Estimates for ideal, clean interfaces

| Compound | Functional | Work of interfacial separation [J m-2] |
|---|---|---|
| PtSi (100) grown on Ta<sub>2</sub>B (101) | estimated r²SCAN+rVV10 | 5 |